1. tetragonal CaMgGe3O5 [P4mm]: ML-r2SCAN size of hydrostatic d 6.38 pC/N